All values below are estimates from a machine-learned model of what the named method would give, not calculations or measurements. Some random noise has been added.

The relaxed film-substrate work of separation obtained with ML-r2SCAN for the TiN(001)/ZnTiO3(10-14) (ilmenite structure) stack with 0.21 ML of S between the layers (remark: not checked against measurements) is 0.0 J/m2.
At the ML-r2SCAN level, the interfacial work of separation (both surfaces relaxed, impurity retained by the one that binds it more strongly) for Pt(111) on fluorite-type SrF2(110) with F at 0.82 monolayer coverage where the two meet (remark: not checked against measurements) is about 0.4 J/m².
System: the Ag(111)/Ta-ended TaN(10-12) (tungsten carbide structure) stack with 6.4 atoms of Mg per square nanometre between the layers (remark: not checked against measurements); functional: ML-r2SCAN; interfacial work of separation (both surfaces relaxed, impurity retained by the one that binds it more strongly): about 2.04 J/m2.
The ML-r2SCAN+rVV10 data give the impurity-modified work of separation for Cu(111)/YB6(111) (calcium hexaboride structure) with a sheet density of 2.3e14 Al atoms per cm² between film and substrate (remark: this method has passed no lab check, and failed one on pairs that react) as 1.91 J/m².
Question: For the interface between Re(0001) and zircon-type YVO4(100) containing B at a dose of 4.5e14 cm^-2 (remark: not checked against measurements), what is the relaxed work of separation (cost per unit area of detaching the film, with the impurity on the more favourable face) in ML-r2SCAN? Answer: about 1.0 J/m².
The ML-r2SCAN result for the work of separation (relaxed separated slabs minus the joined interface, per unit area, with the impurity on its preferred side) of Rh(111) deposited over 7.3 atoms of C per square nanometre on Ga2O3(010) (β-gallia structure) (remark: not checked against measurements) is 1.5 J/m².
We consider zircon-type YVO4(110) covered first with H at an areal density of 6.3 nm^-2 and then with Ru(0001) (remark: not checked against measurements), for which the ML-r2SCAN work of adhesion (energy per area to part the interface into relaxed surfaces, leaving the impurity where the energy is lower) is 0.53 J/m2.
Checked the ML-r2SCAN separation energy per unit area (after relaxation, impurity kept on the side that minimizes the energy) for the Au(111)/TiN(110) (rock salt structure) junction incorporating Al at 0.90 monolayer coverage (remark: not checked against measurements) and got 2.6 J/m².
ML-r2SCAN+rVV10 interfacial work of separation for Ni(111) on SnO2(110) (rutile structure) with 5.8e14 atoms/cm² of Al between them (remark: this method failed a lab check: a work of adhesion's change between two substrates): 2.37 J/m².
